Estimated by a model fitted to DFT

estimated HSE06 run on monoclinic HfO2 [P21/c], 1NN complex of Nb substituting for Hf with one As atom in place of a host Hf atom (remark: shallow levels aren't counted) finished: transition level above valence band (0/-1) = 4.03 eV